{"compound": "C₁₄H₂₆CdN₂O₁₄S₂", "space_group": "No. 2", "method": "ML-r²SCAN+rVV10", "remark": "without LO-TO splitting", "highest zone-center phonon [cm-1]": 3559}
{"compound": "SnSc₂Ag₂S₆", "space_group": "No. 12", "method": "ML-r²SCAN", "remark": "without LO-TO splitting", "highest zone-center phonon [cm-1]": 342}
{"compound": "Sr₅Te₄Se", "space_group": "No. 160", "method": "ML-r²SCAN+rVV10", "remark": "without LO-TO splitting", "highest zone-center phonon [cm-1]": 158}
{"compound": "Sr3PdSn3", "space_group": "C2/m", "method": "ML-r²SCAN", "remark": "without LO-TO splitting", "highest zone-center phonon [cm-1]": 172}
{"compound": "VCrCa₂O₆", "space_group": "No. 14", "method": "ML-r²SCAN+U", "remark": "without LO-TO splitting", "highest zone-center phonon [cm-1]": 779}
{"compound": "Ag₂Pd₈Ni", "space_group": "No. 12", "method": "ML-r²SCAN", "remark": "without LO-TO splitting", "highest zone-center phonon [cm-1]": 223}
{"compound": "RhY₂SbO₇", "space_group": "No. 74", "method": "ML-r²SCAN", "remark": "without LO-TO splitting", "highest zone-center phonon [cm-1]": 754}
{"compound": "B₅H₅Sr", "space_group": "No. 62", "method": "ML-r²SCAN+rVV10", "remark": "without LO-TO splitting", "highest zone-center phonon [cm-1]": 2805}
{"compound": "HfPtTeSe₆", "space_group": "No. 1", "method": "ML-r²SCAN", "remark": "without LO-TO splitting", "highest zone-center phonon [cm-1]": 240}
{"compound": "Pd₃Co₁₅Sr₂", "space_group": "No. 63", "method": "ML-r²SCAN", "remark": "without LO-TO splitting", "highest zone-center phonon [cm-1]": 313}
{"compound": "FeMnCaO₄", "space_group": "No. 174", "method": "ML-r²SCAN+U", "remark": "without LO-TO splitting", "highest zone-center phonon [cm-1]": 693}
{"compound": "SrMgIn4Se8", "space_group": "R3m", "method": "ML-r²SCAN", "remark": "without LO-TO splitting", "highest zone-center phonon [cm-1]": 270}
{"compound": "Zn2In2O5", "space_group": "R3m", "method": "ML-r²SCAN", "remark": "without LO-TO splitting", "highest zone-center phonon [cm-1]": 662}
{"compound": "SnHf₃O₈", "space_group": "No. 55", "method": "ML-r²SCAN", "remark": "without LO-TO splitting", "highest zone-center phonon [cm-1]": 773}
{"compound": "Sr3CoFeO5", "space_group": "Cm", "method": "ML-r²SCAN+U", "remark": "without LO-TO splitting", "highest zone-center phonon [cm-1]": 658}
{"compound": "HgAg₂SiTeS₃", "space_group": "No. 8", "method": "ML-r²SCAN+rVV10", "remark": "without LO-TO splitting", "highest zone-center phonon [cm-1]": 504}
{"compound": "RuSr₃O₄", "space_group": "No. 13", "method": "ML-r²SCAN", "remark": "without LO-TO splitting", "highest zone-center phonon [cm-1]": 559}
{"compound": "NiLi₂O₂F", "space_group": "No. 12", "method": "ML-r²SCAN0", "remark": "without LO-TO splitting", "highest zone-center phonon [cm-1]": 722}
{"compound": "FeCu₂Se₄", "space_group": "No. 12", "method": "ML-r²SCAN", "remark": "without LO-TO splitting", "highest zone-center phonon [cm-1]": 238}
{"compound": "Hf2BiInO6", "space_group": "R-3", "method": "ML-r²SCAN", "remark": "without LO-TO splitting", "highest zone-center phonon [cm-1]": 685}
{"compound": "Be4ZnFeH12", "space_group": "Fm-3m", "method": "ML-r²SCAN", "remark": "without LO-TO splitting", "highest zone-center phonon [cm-1]": 2276}
{"compound": "Nb₂Ga", "space_group": "No. 55", "method": "ML-r²SCAN+rVV10", "remark": "without LO-TO splitting", "highest zone-center phonon [cm-1]": 279}
{"compound": "W₄Y₂O₁₅", "space_group": "No. 14", "method": "ML-r²SCAN", "remark": "without LO-TO splitting", "highest zone-center phonon [cm-1]": 1024}
{"compound": "CuHfSiP", "space_group": "No. 129", "method": "ML-r²SCAN", "remark": "without LO-TO splitting", "highest zone-center phonon [cm-1]": 376}